amorphous silicon aluminum hafnium oxynitride (Al/(Si+Al+Hf) = 0.3, Hf/(Si+Al+Hf) = 0.2, N/(N+O) = 0.1) | ML-r2SCAN (remark: a learned potential made the glass) | static dielectric constant ε_0 7.8